Estimates for ideal, clean interfaces

Crystal & Method & Remark & Result \\
\hline
niobium(110) deposited on cubic perovskite-type potassium tantalate (110) & estimated r2SCAN+rVV10 & this method failed a lab check: a work of adhesion's change between two substrates & separation work 1.8 J m-2 \\
lanthanum bromide (11-20) with a niobium arsenide (103) overlayer & estimated r2SCAN+rVV10 & this method failed a lab check: work of separation & ideal work of separation (W_sep) 0.4 J m-2 \\
magnesium telluride (10-10) with a zirconium disilicide (001) overlayer & estimated r2SCAN+rVV10 & this method failed a lab check: work of separation & ideal work of separation (W_sep) 0.8 J m-2 \\
sodium bismuthate (0001) with an indium(I) iodide (010) overlayer & estimated r2SCAN+rVV10 & - & ideal work of separation (W_sep) 0.5 J m-2 \\
body-centered cubic tungsten(100) with a magnesium(0001) overlayer & estimated r2SCAN+rVV10 & - & ideal work of separation (W_sep) 2.9 J m-2 \\
P-4m2 AlInP2(001) [zincblende (100)] on Cmc21 Rb2Se3(010) & estimated r2SCAN+rVV10 & - & ideal work of separation (W_sep) 0.6 J m-2 \\
Cmcm Pd3S(001) on I-42d CuInSe2(101) & estimated r2SCAN+rVV10 & this method failed a lab check: work of separation & ideal work of separation (W_sep) 1.6 J m-2 \\
AgIn5Se8(001) with a Ba2ZnN2(001) overlayer & estimated r2SCAN+rVV10 & - & ideal work of separation (W_sep) 0.9 J m-2 \\
Pm-3m CoGa(111) on Pm-3m FeNi3(110) & estimated r2SCAN+rVV10 & - & ideal work of separation (W_sep) 4.7 J m-2 \\
HfIr3(100) with a Co2Al9(001) overlayer & estimated r2SCAN+rVV10 & - & ideal work of separation (W_sep) 7.5 J m-2 \\
rubidium sulfide (110) with a copper(110) overlayer & estimated r2SCAN+rVV10 & this method failed a lab check: work of separation & ideal work of separation (W_sep) 0.9 J m-2 \\
iridium(001) deposited on Y-terminated aluminium diboride-type yttrium diboride (0001) & estimated r2SCAN+rVV10 & this method has passed no lab check, and failed one on pairs that react & separation work 5.3 J m-2 \\
SrMg2N2(0001) with a ScNi2(111) overlayer & estimated r2SCAN+rVV10 & this method failed a lab check: work of separation & ideal work of separation (W_sep) 1.8 J m-2 \\
tin tungstate (010) with a calcium(110) overlayer & estimated r2SCAN+rVV10 & this method failed a lab check: work of separation & ideal work of separation (W_sep) 2.6 J m-2 \\
dysprosium(0001) with a cubic tantalum nitride (100) overlayer & estimated r2SCAN+rVV10 & - & ideal work of separation (W_sep) 2.8 J m-2 \\
Pm-3m HoHg(100) on Pbcn V2C(110) & estimated r2SCAN+rVV10 & - & ideal work of separation (W_sep) 3.6 J m-2 \\
barium(110) deposited on tugarinovite-type molybdenum dioxide (−101) & estimated r2SCAN+rVV10 & this method has passed no lab check, and failed one on pairs that react & separation work 2.2 J m-2 \\
mercury polonide (110) with a Hf5Si3(10-10) overlayer & estimated r2SCAN+rVV10 & - & ideal work of separation (W_sep) 2.8 J m-2 \\
Cu2SiS3(010) with a Nb3Au(110) overlayer & estimated r2SCAN+rVV10 & this method failed a lab check: work of separation & ideal work of separation (W_sep) 2.9 J m-2 \\
tetragonal molybdenum dioxide (101) with a molybdenum(110) overlayer & estimated r2SCAN+rVV10 & - & ideal work of separation (W_sep) 3.3 J m-2 \\
tantalum diarsenide (10-1) with a niobium monoboride (001) overlayer & estimated r2SCAN+rVV10 & - & ideal work of separation (W_sep) 2.7 J m-2 \\
copper monotelluride (001) with a Mn2Au(001) overlayer & estimated r2SCAN+rVV10 & - & ideal work of separation (W_sep) 1.4 J m-2 \\
Mg3NF3(100) with a ruthenium aluminide (100) overlayer & estimated r2SCAN+rVV10 & this method failed a lab check: work of separation & ideal work of separation (W_sep) 2.8 J m-2 \\
MnGa(001) with a trinickel phosphide (100) overlayer & estimated r2SCAN+rVV10 & - & ideal work of separation (W_sep) 3.8 J m-2 \\
gold(110) with a vanadium monoboride (010) overlayer & estimated r2SCAN+rVV10 & - & ideal work of separation (W_sep) 3.8 J m-2 \\
aluminum fluoride (01-12) with a molybdenum diphosphide (010) overlayer & estimated r2SCAN+rVV10 & this method failed a lab check: work of separation & ideal work of separation (W_sep) 0.7 J m-2 \\
platinum silicide (100) with a SrMg(100) overlayer & estimated r2SCAN+rVV10 & - & ideal work of separation (W_sep) 2.8 J m-2 \\
Fd-3m LaRu2(110) on Pnma CaSnO3(100) & estimated r2SCAN+rVV10 & this method failed a lab check: work of separation & ideal work of separation (W_sep) 2.9 J m-2 \\
wurtzite copper(I) iodide (10-10) with a magnesium sulfide (100) overlayer & estimated r2SCAN+rVV10 & - & ideal work of separation (W_sep) 0.4 J m-2 \\
Im-3m Fe(100) on P63/mmc Ti(10-10) & estimated r2SCAN+rVV10 & - & ideal work of separation (W_sep) 5.2 J m-2 \\
t-ZrO2(001) with a nickel carbide (11-23) overlayer & estimated r2SCAN+rVV10 & this method failed a lab check: work of separation & ideal work of separation (W_sep) 1.6 J m-2 \\
Im-3m Li(100) on F-43m NbRuSb(110) & estimated r2SCAN+rVV10 & this method failed a lab check: work of separation & ideal work of separation (W_sep) 2 J m-2 \\